Machine-learning estimates, not calculations

## Pm-3m NdCd(110)/Pm-3n Nb<sub>3</sub>Au(100)
ML-r2SCAN+rVV10 results
work of separation per unit area: 2.8 J m⁻²

## I4/mmm Pt2Si(100) on P43212 Cu2S(101)
ML-r2SCAN+rVV10 results
remark: this method failed a lab check: work of separation
work of separation per unit area: 1.8 J m⁻²

## Pm-3m ScPt<sub>3</sub>(111)/Fm-3m LaS(100)
ML-r2SCAN+rVV10 results
work of separation per unit area: 2.3 J m⁻²